Estimates for ideal, clean interfaces

When a P6/mmm NdGa₂(0001)/R3̄ BaSnF₆(101̄0) junction is calculated with surrogate r2SCAN+rVV10 (remark: this method failed a lab check: work of separation), the work of separation is 2.1 J/m².
We ran surrogate r2SCAN+rVV10 on NiGe(001)/ScRh$_{3}$(110) and found that its work of separation is 4.06 J/m².
We ran surrogate r2SCAN+rVV10 on Fe$_{3}$Al(111)/YN(100) (remark: this method failed a lab check: work of separation) and found that its work of separation is 2.76 J/m².
When Fm-3m Au(100) on P63/mmc BN(0001) is calculated with surrogate r2SCAN+rVV10 (remark: this method failed a lab check: work of separation), the work of separation is 0.5 J/m².
We ran surrogate r2SCAN+rVV10 on R-3m As(0001) on P-3m1 HfS2(0001) (remark: this method failed a lab check: work of separation) and found that its work of separation is 0.36 J/m².
When Fm-3m KH(110) on Fm-3m Mg2Ge(110) is calculated with surrogate r2SCAN+rVV10, the work of separation is 0.83 J/m².
When Sn(100) on Na2O(110) (antifluorite structure) is calculated with surrogate r2SCAN+rVV10 (remark: this method failed a lab check: a work of adhesion's change between two substrates), the work of separation is 0.96 J/m².
When LaGa$_{2}$(0001)/CoSi$_{2}$(110) is calculated with surrogate r2SCAN+rVV10, the work of separation is 3.03 J/m².
When I4/mcm Cr5B3(112) on Pm-3m HoTl(100) is calculated with surrogate r2SCAN+rVV10, the work of separation is 3.94 J/m².
When Bi$_{4}$Se$_{3}$(0001)/monoclinic MoO$_{2}$(010) is calculated with surrogate r2SCAN+rVV10, the work of separation is 0.44 J/m².
When LiGa(100)/Ti(10$\bar{1}$0) is calculated with surrogate r2SCAN+rVV10, the work of separation is 2.77 J/m².
When KCl(100)/K$_{3}$Sb(0001) is calculated with surrogate r2SCAN+rVV10, the work of separation is 0.22 J/m².
When Pnma HfSi(210) on P2/c YTaO4(001) is calculated with surrogate r2SCAN+rVV10 (remark: this method failed a lab check: work of separation), the work of separation is 1.67 J/m².
We ran surrogate r2SCAN+rVV10 on La(111) deposited on polar orthorhombic hafnia-structured HfO$_{2}$(100) (remark: this method failed a lab check: a work of adhesion's change between two substrates) and found that its work of separation is 1.8 J/m².
We ran surrogate r2SCAN+rVV10 on NbGe$_{2}$(10$\bar{1}$0)/BaTe(100) (remark: this method failed a lab check: work of separation) and found that its work of separation is 1.02 J/m².
When PbS(110)/ScAlN$_{2}$(010) [wurtzite (10-10)] is calculated with surrogate r2SCAN+rVV10, the work of separation is 1.39 J/m².
When P63/mmc Cr2AlC(10-10) on Fm-3m ThSe(100) is calculated with surrogate r2SCAN+rVV10, the work of separation is 1.49 J/m².
When AgMg(110) deposited on MoSi$_{2}$(110) is calculated with surrogate r2SCAN+rVV10 (remark: this method has passed no lab check, and failed one on pairs that react), the work of separation is 2.2 J/m².
We ran surrogate r2SCAN+rVV10 on Fm-3m LaMg3(111) on P63/mmc Hf2S(0001) and found that its work of separation is 2.41 J/m².
We ran surrogate r2SCAN+rVV10 on Co$_{2}$FeSi(111)/BaHI(001) (remark: this method failed a lab check: work of separation) and found that its work of separation is 0.5 J/m².
We ran surrogate r2SCAN+rVV10 on ZnAl$_{2}$O$_{4}$(111)/Ta$_{3}$N$_{5}$(001) and found that its work of separation is 2.79 J/m².
We ran surrogate r2SCAN+rVV10 on Co$_{2}$MnGa(110)/La$_{2}$TiO$_{5}$(001) (remark: this method failed a lab check: work of separation) and found that its work of separation is 1.87 J/m².
When Li$_{2}$Te(110)/KHgF$_{3}$(110) is calculated with surrogate r2SCAN+rVV10, the work of separation is 1.57 J/m².
When Na(111)/Sr$_{3}$SnO(110) is calculated with surrogate r2SCAN+rVV10, the work of separation is 0.56 J/m².
We ran surrogate r2SCAN+rVV10 on Al(111)/CaNb$_{2}$O$_{4}$(010) (remark: this method failed a lab check: work of separation) and found that its work of separation is 1.01 J/m².
When VH$_{2}$(111)/CaSe(100) is calculated with surrogate r2SCAN+rVV10 (remark: this method failed a lab check: work of separation), the work of separation is 0.46 J/m².
When Fm-3m Ag(100) on Pm-3m TaIr3(100) is calculated with surrogate r2SCAN+rVV10, the work of separation is 3.51 J/m².
When Al(100)/TiIr$_{3}$(110) is calculated with surrogate r2SCAN+rVV10, the work of separation is 5.43 J/m².
When NbP(001)/Te(10$\bar{1}$0) is calculated with surrogate r2SCAN+rVV10 (remark: this method failed a lab check: work of separation), the work of separation is 3.07 J/m².
When BaWO$_{4}$(001)/ZrSe$_{3}$(001) is calculated with surrogate r2SCAN+rVV10, the work of separation is 0.29 J/m².
When RbYS$_{2}$(0001)/Mg$_{3}$Sb$_{2}$(0001) is calculated with surrogate r2SCAN+rVV10, the work of separation is 0.67 J/m².
We ran surrogate r2SCAN+rVV10 on NiAl(110) deposited on NaF(001) (remark: this method failed a lab check: a work of adhesion's change between two substrates) and found that its work of separation is 0.45 J/m².